compound & symmetry & method & remark & result \\
\hline
orthorhombic GaCo6Cr(100) slab & Pnnm & ML-r2SCAN & - & ΔE_S* (r2SCAN) -2.54 eV \\
trigonal NaAgGe4Bi2Se12 & P3m1 & ML-r2SCAN+rVV10 & - & CBM effective mass 0.274 m₀ \\
monolayer InSe on PtTe & - & ML-r2SCAN+rVV10 with HSE06 band edges & this method failed a lab check & electron barrier height 0.69 eV \\
amorphous Sb19Te81 & - & ML-r2SCAN+D3 & a learned potential made the glass & estimated band gap (tail states excluded) 0.85 eV \\